Estimated by a model fitted to DFT

estimated r2SCAN+rVV10 run on film of Tl(0001) on CaAg(010) finished: separation work = 1.13 J m⁻²
estimated r2SCAN+rVV10 run on Fm-3m Cu(111) on Fm-3m NbC(100) finished: separation work = 2.35 J m⁻²
estimated r2SCAN+rVV10 run on film of Ni2B(101) on Y6WO12(01-12) (remark: this method failed a lab check: work of separation) finished: separation work = 1.4 J m⁻²
estimated r2SCAN+rVV10 run on film of Nb6C5(021) on Os(0001) finished: separation work = 4.02 J m⁻²
estimated r2SCAN+rVV10 run on Fm-3m Ca(100) on F-43m GaAs(100) (remark: this method failed a lab check: work of separation) finished: separation work = 3.22 J m⁻²
estimated r2SCAN+rVV10 run on film of Ta(100) on Hf(10-10) finished: separation work = 4.26 J m⁻²
estimated r2SCAN+rVV10 run on P42/mnm IrO2(101) on Pm-3m TiIr3(100) finished: separation work = 4.66 J m⁻²
estimated r2SCAN+rVV10 run on film of Au(111) on NdSe(100) finished: separation work = 1.88 J m⁻²
estimated r2SCAN+rVV10 run on film of TiTc(111) on IrO2(110) finished: separation work = 4.79 J m⁻²
estimated r2SCAN+rVV10 run on film of HfB2(0001) on Cr3C2(101) finished: separation work = 5.21 J m⁻²
estimated r2SCAN+rVV10 run on film of Pd2B(101) on cubic ZnS(110) (remark: this method failed a lab check: work of separation) finished: separation work = 1.08 J m⁻²
estimated r2SCAN+rVV10 run on film of LaSb(100) on Ag2GeO3(001) (remark: this method failed a lab check: work of separation) finished: separation work = 1.83 J m⁻²
estimated r2SCAN+rVV10 run on film of ScRh3(100) on GeSe(100) (remark: this method failed a lab check: work of separation) finished: separation work = 2.42 J m⁻²
estimated r2SCAN+rVV10 run on Fm-3m TiN(100) on Pm-3m SmRh(110) finished: separation work = 1.99 J m⁻²
estimated r2SCAN+rVV10 run on film of WN(10-10) on RbHoSe2(10-14) (remark: this method failed a lab check: work of separation) finished: separation work = 0.52 J m⁻²
estimated r2SCAN+rVV10 run on film of BiOBr(001) on Sb2Se3(100) finished: separation work = 0.22 J m⁻²